1. LaSi2 on Cd2SeTe(001): ML-r2SCAN meta-GGA interface energy -0.9 J m⁻²
2. tantalum tungsten nickel boride Ta$_3$WNi$_4$B$_4$ in #31, (110)-oriented surface: ML-r2SCAN meta-GGA surface energy 3.3 J m⁻²
3. RbLu(SeO$_3$)$_2$ in #186: ML-r2SCAN meta-GGA B$_0$ 34 GPa
4. Zr$_3$Ir contact on α-Ga$_2$O$_3$(0001): ML-r2SCAN meta-GGA interface energy -4.4 J m⁻²
5. (001)-oriented intermetallic CaFeGa$_4$ surface in #51: ML-r2SCAN meta-GGA electron work function 3.2 eV
6. Hf$_4$SiAgRhAu in #35: ML-r2SCAN meta-GGA enthalpy of formation -0.5 eV per atom
7. cesium rubidium ytterbium chloride Cs$_2$RbYbCl$_6$ in #26: ML-r2SCAN+rVV10 effective mass of a hole (m*$_h$) 8 m_0
8. MgNi7O8 in P3m1, O migration by the interstitial mechanism, path: the easiest: ML-r2SCAN on a learned potential's paths activation barrier for hopping 1.0 eV
9. intermetallic Y$_2$Sc$_5$Zr in #55: ML-r2SCAN meta-GGA plasma frequency 2.1 eV
10. magnesium sulphate (MgSO$_4$) in #15: ML-r2SCAN meta-GGA effective mass of a hole (m*$_h$) 4 m_0
11. potassium sodium molybdenum oxide K$_3$NaMo$_2$O$_8$ in #164: ML-r2SCAN and HSE06 static dielectric constant 9
12. Ru2GeGa in Fm-3m, (311) surface: ML-r2SCAN meta-GGA electron work function 4.6 eV
13. iron tantalum nitride FeTa$_2$N$_4$ in #63, (023)-oriented surface: an ML model of the study of adsorption in HSE06 (starting from r2SCAN's structures) HSE06-calculated hydrogen adsorption energy ΔE_H -1.0 eV
14. Re(0001) on top of 4H-type SiC(10−10): ML-r2SCAN+rVV10 with HSE06 band edges electron barrier height 1.6 eV
15. CaSrCu in Pnma: ML-r2SCAN meta-GGA plasma frequency 3.0 eV
16. zirconium chromium germanide ZrCrGe in #189, (20-21)-oriented surface: ML-DFT (PBEsol) surface energy 2.2 J m⁻²